Provenance: each value below was estimated by a machine-learned model emulating the named method, and none was calculated or measured. Some random noise has been added.

System: an overlayer of Cr(110) on NbB(111) with 12.9 atoms/nm² of Cl at the buried interface (remark: this method has passed no lab check, and failed one on pairs that react); functional: ML-predicted r2SCAN+rVV10; relaxed interfacial work of separation: 1.8 J/m2.
What does ML-predicted r2SCAN give for the interfacial work of separation (both surfaces relaxed, impurity retained by the one that binds it more strongly) of the Cu(111)-on-B₂O₃(01-11) interface carrying F at 2.6 atoms per nm² (remark: not checked against measurements)? 0.3 J/m2.
What does ML-predicted r2SCAN+rVV10 give for the work of separation of the Pd(111)/OsO₂(110) interface after the addition of a sheet density of 5.0e14 Cl atoms per cm² (remark: this method has passed no lab check, and failed one on pairs that react)? 0.8 J/m2.
The ML-predicted r2SCAN prediction for the dopant segregation energy of a single Mg atom replacing Si at the boundary between Si(100) and a film of Lu₀.₈Ti₀.₂O₁.₆ (remark: an idealized interface; a learned potential made the glass) is -1.8 eV.
If you need the binding energy for neutral pair from neutral constituents (isolated defects minus complex) for Y on Zn's site next to interstitial Ta in zinc-blende ZnS (F-43m), ML-predicted HSE06 gives 0.72 eV.
The entry for the Pt_i defect at the Ge(110) face beneath a layer of ErSi (CrB type) (remark: an idealized interface) records the ML-predicted r2SCAN interfacial segregation energy as -2.2 eV.
